Surrogate-model predictions

compound; method; remark; result
Li(110) on LiAlO2(100) (γ-LiAlO2 structure); estimated r²SCAN+rVV10; this method failed a lab check: a work of adhesion's change between two substrates; ideal work of separation (W_sep) 0.48 J/m²
trigonal Ni₂In₃ (01-11) deposited on cubic ScAuSn (100); estimated r²SCAN+rVV10; this method failed a lab check: work of separation; separation work 1.97 J/m²
hexagonal WS₂ (0001) deposited on rhombohedral Ca₂Pt₃O₈ (0001); estimated r²SCAN+rVV10; -; separation work 0.54 J/m²
orthorhombic antiperovskite Ba₃GeO (010) deposited on orthorhombic Cd₂GeAs₄ (001); estimated r²SCAN+rVV10; -; separation work 1.03 J/m²